Estimates, from a fitted model

Columns: ML-estimated band gap [electronvolts]; ML-estimated enthalpy of formation ΔH_f [eV/atom]; ML-estimated Knoop hardness [gigapascals]; ML-estimated volume per atom [Å³ per atom]
KScSe$_2$O$_{5.4}$S$_{0.6}$ is 4.56 -1.93 2.79 16.6
Mg$_2$SrP$_2$ is 2.09 -1.13 4.94 23
P2Pt0.9Ni0.1 (Pa-3) is 0.52 -0.72 17.3 15.1
Hf$_3$Rb$_4$O$_{16}$ is 4.71 -1.95 2.97 16.2
H0.05Cs0.95Ca2Nb3O10 is 3.53 -3.02 6.1 14.3
Ga0.69In0.31As0.28Sb0.72 (F-43m) is 0.48 -0.23 3.95 28
CsY$_{0.9}$Lu$_{0.1}$ZnSe$_3$ (Cmcm) is 2.49 -1.63 1.86 30
Os$_2$Gd$_2$O$_7$ is 0.54 -2.40 12.2 12.3